Values estimated by a neural network for possibly hypothetical materials (not first-principles results).

When Cs2TlCrBr6 (space group Fm-3m) is calculated with ML-r2SCAN+U+rVV10, the electron band mass is 2.35 mₑ.

When Ga4LiFrSb2Te4 (space group I-4, tetragonal) is calculated with ML-r2SCAN+D4, the bulk modulus K is 33.2 GPa.

When Ca7SBr12 (space group R-3) is calculated with ML-DFT (r2SCAN), the bulk modulus K is 22.0 GPa.

We ran ML-r2SCAN+rVV10 on MnTe2 (space group P41, tetragonal) and found that its shear modulus is 15.5 GPa.

We ran ML-r2SCAN+rVV10 on HfO2-SiO2-Ta2O5 glass (34.8 mol% SiO2 and 12.4 mol% Ta2O5, balance HfO2) (remark: a learned potential made the glass) and found that its Young's modulus (Y) is 98 GPa.

We ran ML-DFT (r2SCAN) on SnCu2ZnTa4 (space group P2/m, monoclinic) and found that its E_form is 0.02 eV/atom.

When a phosphorus-on-tin antisite defect in SnP2O6 (space group Pbca, orthorhombic) (under the most favorable growth conditions for the defect) is calculated with ML-r2SCAN with HSE06 band edges (remark: further charges may be stable), the E_form (EF at midgap) is 2.93 eV.

When Pnma LaYO3(100) on Fm-3m RbF(100) is calculated with ML-r2SCAN+rVV10 (remark: this method failed a lab check), the ideal work of separation is 0.57 J/m^2.